According to ML-DFT-r2SCAN, NaSn2Te3As4 (R-3m, rhombohedral) has an elastic constant C12 of 30 GPa.
At the ML-DFT-r2SCAN level, Ir5Sc6 (Immm, orthorhombic) shows an elastic constant C12 of 103 GPa.
At the ML-DFT-r2SCAN level, MgCuAs2O7 (P21/m, monoclinic) shows an elastic constant C12 of 55 GPa.
At the ML-DFT-r2SCAN level, IrZn3 (P-6m2, hexagonal) shows an elastic constant C12 of 135 GPa.
At the ML-DFT-r2SCAN level, Sr2Rh4ZnAs3 (P-4m2, tetragonal) shows an elastic constant C12 of 80 GPa.
At the ML-DFT-r2SCAN level, AcBiCu2O2Se2 (P4mm, tetragonal) shows an elastic constant C12 of 56 GPa.
According to ML-DFT-r2SCAN, Ca8InBiIr10 (P4/mmm) has an elastic constant C12 of 68 GPa.
At the ML-DFT-r2SCAN level, YbAuGe (P63mc, hexagonal) shows an elastic constant C12 of 82 GPa.
According to ML-r2SCAN+rVV10, B6H6As4S2 (P21/c) has an elastic constant C12 of 11 GPa.
According to ML-DFT-r2SCAN, MgP5 (P21/m, monoclinic) has an elastic constant C12 of 31 GPa.
At the ML-r2SCAN+rVV10 level, BiB2Se4 (P1, triclinic) shows an elastic constant C12 of 14 GPa.
At the ML-DFT-r2SCAN level, Sc12Ga4B6Ru (Pbam, orthorhombic) shows an elastic constant C12 of 57 GPa.